Surrogate-model predictions

Task: estimate the ML-predicted r2SCAN+rVV10 result for Pnma PtSi(101) on I4/mmm Ba$_{2}$PbO$_{4}$(110) (remark: this method failed a lab check: work of separation).
Answer: W$_{sep}$ 1.81 J m-2

Q: What does ML-predicted r2SCAN+rVV10 give for I4/mcm TiSb$_{2}$(101) on Cmcm TaB(010)?
A: The W$_{sep}$ is 3.59 J m-2.

Q: What does ML-predicted r2SCAN+rVV10 give for Pm-3m NdCd(100) on P3121 IrGe4(10-10)?
A: The W$_{sep}$ is 2.91 J m-2.

Task: estimate the ML-predicted r2SCAN+rVV10 result for I4$_{1}$md NbP(103) on Fm$\bar{3}$m Co(100).
Answer: W$_{sep}$ 3.69 J m-2

Q: What does ML-predicted r2SCAN+rVV10 give for C2/m Pt$_{3}$Si(10$\bar{1}$) on P2$_{1}$/c LaTaO$_{4}$(001) (remark: this method failed a lab check: work of separation)?
A: The W$_{sep}$ is 1.64 J m-2.

Q: What does ML-predicted r2SCAN+rVV10 give for P4/nmm BiOBr(001) on P-4m2 InGaP2(112) [zincblende (110)]?
A: The W$_{sep}$ is 0.2 J m-2.

Task: estimate the ML-predicted r2SCAN+rVV10 result for P6$_{3}$/mmc Nb$_{2}$GaC(0001) on P2$_{1}$/c Bi$_{2}$O$_{3}$(010) (remark: this method failed a lab check: work of separation).
Answer: W$_{sep}$ 1.82 J m-2

Q: What does ML-predicted r2SCAN+rVV10 give for Pm$\bar{3}$m YMg(100) on Fd$\bar{3}$m C(100) (remark: this method failed a lab check: work of separation)?
A: The W$_{sep}$ is 5.42 J m-2.